Surrogate-model predictions

When Hf on Al's site next to interstitial vanadium (V, which isn't a vacancy) in wurtzite AlN (space group P63mc) is calculated with estimated HSE06, the association energy (> 0 is attractive) for Hf_Al^• + vanadium_i^• -> (Hf_Al–vanadium_i)^•• is -0.06 eV.
When a C_i interstitial paired with a Mn interstitial in rutile SnO2 is calculated with ML-predicted HSE06, the binding energy (positive if they attract) (C_i(+4) + Mn_i(+3) → C_i–Mn_i(+7)) is -2.93 eV.
When Ti on C's site next to vanadium (V, which isn't a vacancy) on Si's site in 4H-SiC (space group P63mc) is calculated with ML-HSE06, the complex binding energy (Ti$_{\mathrm{C}}^{+}$ + vanadium$_{\mathrm{Si}}^{+}$ → (Ti$_{\mathrm{C}}$–vanadium$_{\mathrm{Si}}$)$^{2+}$, positive means attraction) is 0.77 eV.
We ran ML-predicted HSE06 on a single Na interstitial directly beside S occupying one O site in α-Al2O3 and found that its fixed-charge binding energy (q = +3) is -0.41 eV.
We ran ML-estimated HSE06 on substitutional W on the In sublattice next to a Ni_i interstitial in bixbyite In2O3 (space group Ia-3) and found that its binding energy for W_In(+3) + Ni_i(0) + 2 e⁻ → W_In–Ni_i(+1) is 0.53 eV.
When Ag on La's site next to interstitial O in hexagonal La2O3 (space group P-3m1) is calculated with ML-HSE06, the binding energy associated with Ag_La(-2) + O_i(-2) → Ag_La–O_i(-4) is 0 eV.
When substitutional Mo on the W sublattice paired with Sn at a W site in bulk 2H-WSe2 is calculated with ML-HSE06, the fixed-charge binding energy (q = -1) is -0.16 eV.
We ran ML-predicted HSE06 on Mg on Ga's site next to interstitial H in wurtzite GaN (space group P63mc) and found that its reaction energy gain for Mg_Ga(-1) + H_i(+1) → Mg_Ga–H_i(0) is 1.12 eV.